{"formula": "amorphous SiO2/HfO2 with an oxide layer of 50% Nd and 50% Rb", "xc": "ML-r2SCAN", "remark": "a learned potential made the glass; this method failed a lab check; the HfO2 is largely crystalline", "threshold voltage shift [V]": -1.299}